Task: estimate the ML-DFT-r2SCAN result for Sr6Mg3Po2As3P (P-1).
Answer: mean linear CTE at 300 K 14.6 10⁻⁶/K

Q: What does ML-r²SCAN, quasi-harmonic to first order give for gamma-Au9In4?
A: The mean linear thermal expansion coefficient at 300 K from r2SCAN is 19.1 10⁻⁶/K.

Q: What does ML-r²SCAN, quasi-harmonic to first order give for Hf4Ti5AsN9 (P-42m)?
A: The mean linear thermal expansion coefficient at 300 K from r2SCAN is 7.8 10⁻⁶/K.

Task: estimate the ML-r²SCAN, quasi-harmonic to first order result for YRh(AlO3)2 (R32).
Answer: mean linear thermal expansion coefficient at 300 K from r2SCAN 5.7 10⁻⁶/K

Task: estimate the ML-r²SCAN, quasi-harmonic to first order result for Ba6Ti23Si (Fm-3m).
Answer: mean linear thermal expansion coefficient at 300 K from r2SCAN 11.7 10⁻⁶/K

Task: estimate the ML-DFT-r2SCAN result for Ba2CeReB8C8 (P1).
Answer: mean linear CTE at 300 K 4.3 10⁻⁶/K

Task: estimate the ML-r²SCAN, quasi-harmonic to first order result for Sr2Nd5Fe3Si17 (P2/m).
Answer: mean linear thermal expansion coefficient at 300 K from r2SCAN 10.3 10⁻⁶/K

Task: estimate the ML-r²SCAN, quasi-harmonic to first order result for ditantalum silicide (Ta2Si) (I4/mcm).
Answer: mean linear thermal expansion coefficient at 300 K from r2SCAN 5.5 10⁻⁶/K